Y3AuNi3 [P4/nmm] was studied in ML-DFT-PBEsol, where its estimated bandgap equals 0.00 eV. Within ML-DFT-r2SCAN, CoPdPtAu [P4mm] is found to have a ħω_p of 6.35 eV. The (201) face of NiO$_{2}$ [Pa$\bar{3}$] (from the bulk band edges) was studied in ML-DFT-r2SCAN, where its ionisation energy equals 6.79 eV. Within an ML model of the study of a defect (r2SCAN, against HSE06's band edges), the $\mathrm{Mo_{Ag}}$ defect in Ag$_{3}$PS$_{4}$ [Pmn2$_{1}$] (remark: further charges may be stable) is found to have a ΔH$_{f}$ of the defect at E$_{F}$ = E$_{VBM}$ + E$_{g}$/2 in its most favorable growth limit of 3.70 eV. CuHgTe$_{2}$O$_{8}$ [C2/c] was studied in ML-DFT-r2SCAN (remark: without LO-TO splitting), where its top zone-centre optical mode equals 764 cm-1. Mg3Rh on amorphous HfSiO4 with 4.5 O/nm² between them was studied in ML-DFT-r2SCAN (remark: a learned potential made the glass), where its W$_{sep}$ (unrelaxed) equals 2.33 J m-2. Within ML-r2SCAN with HSE06 band edges, a film of Er$_{5}$Si$_{3}$ on Si(110), with interfacial B (remark: this method failed a lab check; 4f levels left out) is found to have an electron barrier height of 0.40 eV. Hf$_{6}$ReSb$_{3}$N$_{5}$ [Cm] was studied in ML-DFT-r2SCAN, where its estimated bandgap equals 0.00 eV. non-crystalline TaGeO$_{x}$ (Ta:Ge = 55:45) was studied in ML-r2SCAN+rVV10 (remark: a learned potential made the glass), where its modulus of elasticity in tension equals 75 GPa. non-crystalline Zr-Hf-Si-Sr-O-N (cation ratio Zr:Hf:Si:Sr = 45:35:12:8, N/(N+O) = 0.32) was studied in ML-DFT-r2SCAN (remark: a learned potential made the glass), where its dielectric constant κ (static) equals 21.5. LaYNiGa$_{2}$ [Cmcm] was studied in ML-DFT-r2SCAN, where its ħω_p equals 2.92 eV. Within ML-DFT-r2SCAN, Lu5Si3 on Ge(001) is found to have an interfacial energy γ of -0.09 J m-2. Within ML-RPBE, the (11-20) surface of V2Al [P-62m] is found to have a RPBE ΔE$_{ads}$(*H) of -0.90 eV. (Tl,Y)O$_{x}$-inserted amorphous SiO$_{2}$/HfO$_{2}$ (inserted cations: 75% Tl, 25% Y) was studied in ML-DFT-r2SCAN (remark: a learned potential made the glass; this method failed a lab check; the HfO2 is largely crystalline), where its V$_{t}$ shift equals -1.024 V. Within ML-r2SCAN with hybrid band edges, a-Hf$_{0.8}$Ba$_{0.2}$O$_{1.8}$ in contact with GaN (remark: a learned potential made the glass; this method failed a lab check) is found to have a conduction band offset (CBO, Hf$_{0.8}$Ba$_{0.2}$O$_{1.8}$ relative to GaN) of 1.99 eV. Within ML-DFT-r2SCAN, Pd3CuZn5 [C2/m] is found to have a ħω_p of 6.71 eV.